Within ML-DFT-r2SCAN, DySn6Pb3I3O21 (P21/c) is found to have an optical dielectric constant of 4.7.
Within ML-r2SCAN+rVV10 with HSE06 band edges, the TiC(100)/ML arsenene contact (remark: this method failed a lab check) is found to have a Schottky barrier Φ_n of 0.7 eV.